* KAg$_{3}$Cd(CN)$_{6}$ [P312]: ML-HSE06 with spin-orbit coupling where it matters, over all directions electron band mass 0.64 m0
* K$_{3}$Sc$_{3}$PaS$_{8}$ [R$\bar{3}$m]: ML-r2SCAN+rVV10 electron band mass 0.97 m0